Estimated by a model fitted to DFT

ML-predicted r2SCAN+rVV10 predicts that CuGaS<sub>2</sub> (103) on a CaH<sub>2</sub> (001) substrate has a work of separation of 0.7 J/m^2. ML-predicted r2SCAN+rVV10 gives NdZn (111) on an Au (111) substrate a work of separation of 2.9 J/m^2. ML-predicted r2SCAN+rVV10 predicts that ZrGe<sub>2</sub> (010) on a ScSe (100) substrate has a work of separation of 2.7 J/m^2. ML-predicted r2SCAN+rVV10 gives cubic La (111) on a Ni<sub>3</sub>S<sub>2</sub> (21-31) substrate a work of separation of 2.9 J/m^2. ML-predicted r2SCAN+rVV10 gives F-43m TiCoSb(110) on R-3m RbLuS2(10-14) a work of separation of 0.8 J/m^2. ML-predicted r2SCAN+rVV10 predicts that Cmc21 WP2(010) on Pnma TiSi(001) has a work of separation of 1.8 J/m^2. ML-predicted r2SCAN+rVV10 predicts that Al (110) on a Ba<sub>3</sub>P<sub>2</sub>O<sub>8</sub> (0001) substrate (remark: this method failed a lab check: work of separation) has a work of separation of 0.4 J/m^2. ML-predicted r2SCAN+rVV10 gives I4/mmm TiGa3(001) on I4/mcm Zr2Ni(110) a work of separation of 3.4 J/m^2. ML-predicted r2SCAN+rVV10 gives InTe (110) on a tetragonal GeO<sub>2</sub> (110) substrate (remark: this method failed a lab check: work of separation) a work of separation of 1 J/m^2. ML-predicted r2SCAN+rVV10 predicts that Nb<sub>5</sub>B<sub>6</sub> (010) on a trigonal SiO<sub>2</sub> (10-10) substrate (remark: this method failed a lab check: work of separation) has a work of separation of 3.5 J/m^2. ML-predicted r2SCAN+rVV10 gives P42/nmc ZrO2(101) on I41/amd YPO4(100) a work of separation of 1.5 J/m^2. ML-predicted r2SCAN+rVV10 gives Cs<sub>2</sub>PtC<sub>2</sub> (11-20) on a BiGaO<sub>3</sub> (010) substrate a work of separation of 0.8 J/m^2.